{"formula": "cadmium chromate", "sg": "Cmcm", "xc": "ML-r²SCAN", "electronic dielectric permittivity εel (r2SCAN meta-GGA)": 3.90}
{"formula": "Sn2InSb", "sg": "Pbcm", "xc": "ML-r2SCAN+rVV10", "predicted electronic band gap [eV]": 0.00}
{"formula": "iridium(111)/1L-MoSSe (S side down) junction", "xc": "ML-r2SCAN+rVV10", "Wad (unrelaxed) [J m⁻²]": 1.41}
{"formula": "a-Al2O3/crystalline HfZr interface", "xc": "ML-r²SCAN", "remark": "a learned potential made the glass; this method failed a lab check", "Φm,eff [eV]": 3.63}